La3H16C8Se3N7 (No. 61) by ML-HSE06 → estimated band-gap energy 4.32 eV
Li6Mn2VSi17 (lithium manganese vanadium silicide) (No. 1) by ML-r2SCAN → estimated band-gap energy 0.00 eV
Ga2MoO6 (gallium molybdenum oxide) (No. 136), gallium on the molybdenum site, in the growth that favours it most by ML-r2SCAN with HSE06 band edges (remark: further charges may be stable) → defect formation enthalpy with the Fermi energy at midgap 4.09 eV
a-Se0.46As0.45Ga0.09 by ML-r2SCAN with HSE06's shift (remark: a learned potential made the glass; this method failed a lab check) → estimated Tauc optical gap 1.32 eV
Sr6ZnGaN (strontium zinc gallium nitride) (No. 88) by ML-r2SCAN → shear modulus G 13.3 GPa
Li3VO4 (Pnma) by ML-r2SCAN → static dielectric constant ε0 6.24
LiErS2 (R-3m), V on Li's site by an ML model of the study of a defect (r2SCAN+rVV10, against HSE06's band edges) (remark: further charges may be stable) → defect formation energy at mid-gap under the most favorable growth conditions -0.16 eV
YBi3O6 (yttrium bismuth oxide) (No. 146), (4-3-11)-oriented surface by ML-r2SCAN → ionization potential (IP) 4.72 eV
K15Cd12SiSn2Sb9 (No. 1) by ML-r2SCAN → bulk elastic modulus 19.9 GPa
Zn2HfO4 (zinc hafnium oxide) (No. 227) by ML-r2SCAN → bulk elastic modulus 171 GPa
a-Mg0.41Si0.33Ti0.26O1.59 by ML-r2SCAN+rVV10 (remark: a learned potential made the glass) → E-modulus 103 GPa
MgFeOs (P4/nmm) by ML-r2SCAN → unscreened plasma frequency 2.82 eV
a-Na0.4Al0.31Pb0.24P0.05O1.03 by ML-r2SCAN with HSE06's shift (remark: a learned potential made the glass; this method failed a lab check) → estimated Tauc optical gap 3.52 eV
amorphous silicon aluminum oxynitride (Si0.52Al0.48O1.132N0.419) by an ML model of a learned potential → density ρ 2.74 g/cm³
lead(111)/bismuth oxybromide monolayer junction by ML-r2SCAN+rVV10 with HSE06 band edges (remark: this method failed a lab check) → barrier height ΦBn -0.43 eV
Tl(NO3)2 (No. 1), at 300 K by ML-r2SCAN → lattice thermal conductivity κ_pure of isotopically pure material 0.64 W/m·K
LaCuCdP2 (P3m1) by ML-r2SCAN → κL (avg., isotopically pure, 300 K, r2SCAN-BTE) 3.19 W/m·K
Mn2Se3 (manganese selenide) (No. 2) by ML-r2SCAN → estimated band-gap energy 0.00 eV
Mg5SrO6 (magnesium strontium oxide) (No. 12) by ML-r2SCAN+U and HSE06 → ion-clamped dielectric constant 3.14
Ba4Er8Sn7Ge (P31m), (10-12) surface by ML-r2SCAN+rVV10 → work function 3.18 eV
BeS (beryllium sulfide) (No. 216) by ML-G0W0 with spin-orbit coupling → estimated band-gap energy 4.85 eV
Cd0.8125Mg0.1875Se/In0.5Ga0.5Sb on ZnTe(001) by ML-HSE06+SOC (remark: this method failed a lab check) → valence band discontinuity ΔEv (positive if higher in the first layer) -1.76 eV
AlSbTe (R-3m) by ML-r2SCAN+rVV10 → shear modulus G 13.8 GPa
SrWO4 (P21/c), (11-2) surface by ML-r2SCAN+rVV10 → surface formation energy 0.65 J/m²
Cu2Al2TeSe3 (No. 5), substitutional tin impurity at the tellurium site, in the growth that favours it most by ML-r2SCAN with HSE06 band edges (remark: further charges may be stable) → defect formation enthalpy with the Fermi energy at midgap 1.98 eV
La2GeAu (No. 129) by ML-LDA → estimated band-gap energy 0.00 eV
Co-Ni-Zn compound CoNiZn2 (No. 123), (001)-oriented surface by ML-r2SCAN → surface formation energy 1.94 J/m²
a-Te0.51Al0.33Sb0.16 by ML-r2SCAN+rVV10 (remark: a learned potential made the glass) → formation energy relative to the pure elements -0.30 eV/atom
amorphous silicon lanthanum oxynitride (Si0.94La0.06O1.532N0.292) by an ML model of a learned potential → density ρ 2.64 g/cm³
Nb-Co-Au-Bi compound Nb2Co2AuBi (No. 122) by ML-r2SCAN → estimated band-gap energy 0.86 eV
Sr3Be4Si4B4O21 (P21), at 300 K by ML-r2SCAN → lattice thermal conductivity κ_pure of isotopically pure material 5.6 W/m·K
CeLuNbVO8 (No. 88), (001)-oriented surface, from the bulk band edges by ML-HSE06 → ionization potential (IP) 6.41 eV